A fitted model's guesses for possibly hypothetical materials

When intermetallic Ca6V2Y (Immm) is calculated with ML-DFT-r2SCAN, the resistivity–mean free path product along the worst axis is 64 ×10⁻¹⁶ Ω m².

When LaOs2 on BP(110) is calculated with ML-r2SCAN with HSE06 band edges (remark: this method failed a lab check), the Schottky barrier Φ_p is 0.70 eV.